Machine-learning estimates, not calculations

ML-estimated HSE gives a nearest-neighbor Al_Hf–N_i pair in ferroelectric orthorhombic hafnium dioxide (remark: shallow levels aren't counted) a (0/-) CTL above the VBM of 3 eV.